| formula | method | remark | E_form [eV per atom] |
|---|---|---|---|
| a-Ge₁₁Te₈₉ | ML-r2SCAN+D3 | a learned potential made the glass | 0.10 |